# A fitted model's guesses for materials that may not exist (not calculations)

Task: estimate the ML-HSE06 with spin–orbit coupling result for the junction between GaAs and In₀.₉₃₇₅Ga₀.₀₆₂₅As₀.₈₁₂₅P₀.₁₈₇₅ on In₀.₂₅Ga₀.₇₅As(001) (remark: this method failed a lab check).
Answer: conduction-band offset (second layer minus the first layer) -0.41 eV

Task: estimate the ML-HSE06 with spin–orbit coupling result for the junction between AlAs₁₋ₓSbₓ (x = 0.375) and In₀.₃₇₅Ga₀.₆₂₅As₀.₃₇₅Sb₀.₆₂₅ on AlSb(001) (remark: this method failed a lab check).
Answer: conduction-band offset (second layer minus the first layer) -0.50 eV

Task: estimate the ML-HSE06 with spin–orbit coupling result for the junction between InP and In₀.₉₃₇₅Al₀.₀₆₂₅As₀.₅Sb₀.₅ on InP(001) (remark: this method failed a lab check).
Answer: conduction-band offset (second layer minus the first layer) -0.07 eV

Q: What does ML-HSE06 with spin–orbit coupling give for the junction between InₓAl₁₋ₓP (x = 0.875) and InAs₁₋ₓPₓ (x = 0.375) on GaSb(001) (remark: this method failed a lab check)?
A: The conduction-band offset (second layer minus the first layer) is -0.43 eV.

Q: What does ML-HSE06 with spin–orbit coupling give for the junction between Mg₀.₁₂₅Cd₀.₀₆₂₅Zn₀.₈₁₂₅O and GaN on In₀.₀₆₂₅Al₀.₉₃₇₅N(0001) (remark: this method failed a lab check)?
A: The conduction-band offset (second layer minus the first layer) is 0.39 eV.

Task: estimate the ML-HSE06 with spin–orbit coupling result for GaSb/In0.1875Al0.8125As0.8125Sb0.1875 on GaSb(110) (remark: this method failed a lab check).
Answer: conduction-band offset (second layer minus the first layer) -0.13 eV

Q: What does ML-HSE06 with spin–orbit coupling give for the junction between InₓAl₁₋ₓN (x = 0.25) and MgₓZn₁₋ₓO (x = 0.125) on GaN(0001) (remark: this method failed a lab check)?
A: The conduction-band offset (second layer minus the first layer) is -0.29 eV.

Q: What does ML-HSE06 with spin–orbit coupling give for the junction between ZnₓCd₁₋ₓSe (x = 0.375) and InₓGa₁₋ₓAs (x = 0.75) on In₀.₃₇₅Al₀.₆₂₅As(001) (remark: this method failed a lab check)?
A: The conduction-band offset (second layer minus the first layer) is -0.26 eV.

Task: estimate the ML-HSE06 with spin–orbit coupling result for the junction between InₓGa₁₋ₓP (x = 0.4375) and AlₓGa₁₋ₓAs (x = 0.9375) on Ge(110) (remark: this method failed a lab check).
Answer: conduction-band offset (second layer minus the first layer) -0.05 eV

Q: What does ML-HSE06 with spin–orbit coupling give for the junction between Al₀.₃₇₅Ga₀.₆₂₅As₀.₀₆₂₅P₀.₉₃₇₅ and Al₀.₁₂₅Ga₀.₈₇₅As₀.₂₅P₀.₇₅ on GaAs(001) (remark: this method failed a lab check)?
A: The conduction-band offset (second layer minus the first layer) is 0.15 eV.

Task: estimate the ML-HSE06 with spin–orbit coupling result for the junction between AlAs and Al₀.₃₁₂₅Ga₀.₆₈₇₅As₀.₅₆₂₅Sb₀.₄₃₇₅ on GaAs(001) (remark: this method failed a lab check).
Answer: conduction-band offset (second layer minus the first layer) 0.26 eV

Task: estimate the ML-HSE06 with spin–orbit coupling result for the junction between ZnS₁₋ₓTeₓ (x = 0.75) and MgTe on InAs(110) (remark: this method failed a lab check).
Answer: conduction-band offset (second layer minus the first layer) 0.82 eV